Machine-learning estimates, not calculations

According to ML-estimated HSE06, F on the S sublattice adjacent to Al on the Mo sublattice in 2H-MoS2 [P63/mmc] (remark: shallow levels aren't counted) has a position of the -1/-2 level above the VBM of 0.68 eV. At the estimated HSE06 level, a complex of substitutional Be on the Al sublattice and a N atom at an interstitial site in wurtzite AlN shows a complex binding energy, Be_Al(0) + N_i(+1) → Be_Al–N_i(+1) of 2.02 eV. At the ML-predicted HSE06 level, a nearest-neighbor pair of silicon replacing a gallium atom and selenium substituting for arsenic in zinc-blende GaAs [F-43m] shows a binding energy (positive if they attract) (Fermi level at the valence band's top) of -0.57 eV. At the ML-HSE06 level, Te substituting O and migrating via a O vacancy in charge state +2 in HfO2 [Pca21] (polar orthorhombic) shows a migration barrier of 2.42 eV. At the ML-estimated HSE06 level, As on Zr's site next to Se on O's site in baddeleyite (ZrO2) (remark: shallow levels aren't counted) shows a transition level for +3/+1 relative to the VBM of 1.42 eV. At the ML-HSE06 level, the 1NN complex of the Be interstitial with an extra H atom between lattice sites in α-SnO (remark: shallow levels aren't counted) shows a +3/+2 level, VBM-referenced of 0.51 eV. According to ML-estimated HSE06, Y on Mg's site next to a vacancy of Mg in periclase (MgO) has a binding energy for E_F pinned at the valence band's top of 0.09 eV. At the ML-HSE06 level, Ta on Al's site next to interstitial K in zinc-blende AlAs shows a complex binding energy, Ta_Al(+2) + K_i(+1) → Ta_Al–K_i(+3) of -0.58 eV. At the estimated r2SCAN level, Be atom at an interstitial site, q = +2 in CdTe [F-43m] (zinc-blende) shows a migration barrier of 0.67 eV. According to surrogate HSE06, C_N–V_N pair in charge state 0 in Si2N2O [Cmc21] (orthorhombic) has a rate-limiting migration barrier of 4.76 eV. At the surrogate HSE06 level, As on Al's site next to Se on O's site in α-Al2O3 (remark: shallow levels aren't counted) shows a ε(+4/+2) referenced to the valence band edge of 0.66 eV. According to estimated HSE06, Sb on Si's site next to interstitial Co in diamond cubic Si [Fd-3m] (remark: shallow levels aren't counted) has a ε(+1/0) above the valence band maximum of 0.98 eV. According to ML-predicted HSE06, the nearest-neighbour configuration of substitutional N on the O site and substitutional Mn on the Sn site in rutile SnO2 has a binding energy (positive if they attract) (Mn_Sn(-1) + N_O(0) → Mn_Sn–N_O(-1)) of 0.23 eV. At the ML-estimated HSE06 level, the 1NN complex of the Sc_Y substitutional defect with one Ca atom in place of a host Y atom in cubic Y2O3 [Ia-3] shows an association energy for Ca_Y(-1) + Sc_Y(0) → Ca_Y–Sc_Y(-1) of 0.07 eV. According to ML-predicted HSE06, interstitial C next to interstitial Ni in tungstenite (WS2) [P63/mmc] has a binding energy of the complex formed via C_i(+1) + Ni_i(+1) → C_i–Ni_i(+2) of 0.26 eV. According to ML-HSE06, a Cd_Zn substitution next to Mg substituting for Zn in wurtzite ZnO has a reaction energy gain for Cd_Zn(+1) + Mg_Zn(0) → Cd_Zn–Mg_Zn(+1) of 0.03 eV. According to ML-estimated HSE06, the B_Zn-Cr_i complex in zinc-blende ZnS has a pair binding energy for a Fermi level at the conduction band's bottom of 1.15 eV. At the ML-predicted HSE06 level, N at an interstitial site immediately neighbouring K at an interstitial site in bixbyite Sc2O3 (remark: shallow levels aren't counted) shows a transition level above valence band (+2/0) of 2.3 eV. At the ML-predicted HSE06 level, a Ni interstitial beside Y replacing a Ga atom in wurtzite GaN shows a complex binding energy for total charge 0 of 0.21 eV. According to estimated HSE06, Be in place of one Si atom paired with a N atom occupying a Si site in 4H-SiC (remark: shallow levels aren't counted) has a E(0/-1) − E_VBM of 0.69 eV. According to surrogate HSE06, the Ga_Hf-H_i complex in hafnon, HfSiO4 has a binding energy (positive if they attract) (Ga_Hf(-3) + H_i(-1) → Ga_Hf–H_i(-4)) of -0.76 eV. At the ML-estimated HSE06 level, mobile interstitial N [-3] in SrTiO3 [I4/mcm] (tetragonal) shows an activation energy for migration of 1.59 eV. At the ML-estimated HSE06 level, a nearest-neighbor pair of an extra, interstitial carbon atom and tellurium at a selenium site in bulk 2H-WSe2 (remark: shallow levels aren't counted) shows a charge transition level (+2/+1) below the conduction band minimum of 0.76 eV. According to surrogate r2SCAN, interstitial B diffusion in SiO2 [P3221] (α-quartz, charge +1) has a rate-limiting migration barrier of 1.67 eV. At the estimated HSE06 level, a nearest-neighbor pair of a vacant calcium site and nitrogen in place of one fluorine atom in fluorite CaF2 shows a stabilization energy of the pair in N_F(0) + v_Ca(-2) → N_F–v_Ca(-2) of 0.58 eV. At the ML-predicted HSE06 level, the S_O-Zn_In complex in bixbyite In2O3 shows a E_B (neutral) of 1.49 eV. According to ML-predicted HSE06, a nearest-neighbor pair of a Fe_i interstitial and substitutional Cl on the O sublattice in rhombohedral LaAlO3 [R-3c] has a reaction energy gain for Cl_O(+1) + Fe_i(+4) → Cl_O–Fe_i(+5) of -0.5 eV. At the ML-HSE06 level, O at an interstitial site in the first coordination shell of one As atom in place of a host La atom in hexagonal La2O3 (remark: shallow levels aren't counted) shows a E(-2/-4) − E_VBM of 4.11 eV. At the ML-predicted HSE06 level, the Cl_Se-La_Zn pair in cubic ZnSe shows an energy lowering upon pairing, Cl_Se(+1) + La_Zn(+1) → Cl_Se–La_Zn(+2) of -0.22 eV. According to surrogate r2SCAN, In_Zr–V_Zr pair in ZrN (rock-salt) has an activation energy for migration of 3.99 eV. At the ML-estimated HSE06 level, Ta substituting for Ga beside Al in place of one Ga atom in β-Ga2O3 (remark: shallow levels aren't counted) shows a transition level above valence band (+1/0) of 3.85 eV. At the ML-HSE06 level, C on O's site next to Re on Hf's site in HfZrO4 [Pc] (an ordered alloy) (remark: shallow levels aren't counted) shows a 0/-1 level relative to the VBM of 3.59 eV.